Machine-learning estimates for possibly hypothetical materials (not calculations)

Calculations on the vanadium vacancy (Vac_V) in CuGeVSe (space group R3m) (Δμ at the growth limit of lowest defect ΔHf) with ML-r2SCAN with HSE06 band edges (remark: further charges may be stable) yield a midgap formation energy of 1.5 eV.